Machine-learning estimates for real and hypothetical materials (not simulated directly).

Compound	Space group	System	Theory	Remark	Result
cubic MgS(100)/trigonal BaMg2Sb2(10-11) interface	-	-	ML-r2SCAN+rVV10 with HSE06 band edges	-	valence band offset of the film with respect to the substrate -2.07 eV
Ru	P63/mmc	dilute Hf solute	ML-r2SCAN	-	solution energy E_sol (elemental solute reference) -0.52 eV
InNi2F7	C2/c	-	ML-r2SCAN+U	-	formation energy -2.47 eV per atom
β-AlGaO3–β-Al0.5In0.25Ga1.25O3 heterointerface grown on β-In0.25Ga1.75O3(010)	-	-	an ML model of a dielectric-dependent hybrid with spin–orbit coupling	this method failed a lab check	valence band offset of the first layer with respect to the second layer -0.08 eV
Sc2CrMoO3	P3m1	-	ML-r2SCAN	-	predicted E_g 0.00 eV
Ca2Al3Cu7IrPt4	Amm2	-	ML-PBEsol with spin–orbit coupling	-	ρ(300 K) 17.6 uOhm cm
Y3AgGa12	P4/mmm	-	ML-r2SCAN	-	bulk modulus 73 GPa
Y8CdNi7O24	P-1	-	ML-r2SCAN+U	-	predicted E_g 0.00 eV
Na3BiSe3	I-43m	Ca substituting for Na (CaNa)	ML-HSE06	further charges may be stable	acceptor level (−/0) above E_v 2.25 eV
orthorhombic CuTe(001)/orthorhombic MgB7(011) interface	-	-	ML-r2SCAN+rVV10 with HSE06 band edges	this method failed a lab check	φ_Bn 1.22 eV
Ni2HfO5	Pnnm	-	ML-r2SCAN+U	without LO-TO splitting	ω_max(Γ) 783 1/cm
NiV2O4(SeO3)2	P21/c	-	ML-r2SCAN	-	shear elastic modulus 41.4 GPa
scheelite-type LiYF4(112) covered by AgMg(110)	-	-	ML-r2SCAN+rVV10	this method failed a lab check	work of interfacial separation per unit area 0.56 J m⁻²
In2BAlO6	Cm	-	ML-HSE06	-	predicted E_g 3.85 eV
K2AlGaCu2SeS8	I-42m	(100) surface, from the bulk band edges	ML-HSE06	-	ionization potential 5.88 eV
anti-CdI2-type Ta2C(01−12) covered by Ni(111)	-	-	ML-r2SCAN+rVV10	this method failed a lab check	work of interfacial separation per unit area 4.17 J m⁻²
GaBiO3	P21/c	(011) face	ML-r2SCAN	-	surface energy γ 0.58 J m⁻²
Ga6GeTe10	C2	-	ML-r2SCAN	-	r2SCAN high-frequency relative permittivity 10.0
SrCo4B4	P42/n	Sr migration by the vacancy mechanism, path: the easiest	ML-r2SCAN on a learned potential's paths	-	migration barrier E_m 1.64 eV
Co2PtO4	P2/c	-	ML-r2SCAN	-	isotope-pure κ_ph at T = 300 K, averaged over directions (BTE, r2SCAN) 19.8 W m⁻¹ K⁻¹
CuPd(110) on VN(110) (rock salt structure)	-	-	ML-r2SCAN+rVV10	this method failed a lab check	work of interfacial separation per unit area 3.11 J m⁻²
Mg2ScHfB8	P6/mmm	(11-28) face	ML-r2SCAN	-	surface energy γ 2.47 J m⁻²
single-layer GeS in contact with HfSiS	-	-	ML-r2SCAN+rVV10 with HSE06 band edges	this method failed a lab check	φ_Bn 1.54 eV
crystalline Ti3Hf on amorphous HfO2 with 2 O/nm² between them	-	-	ML-r2SCAN	a learned potential made the glass; this method failed a lab check	effective metal work function 3.55 eV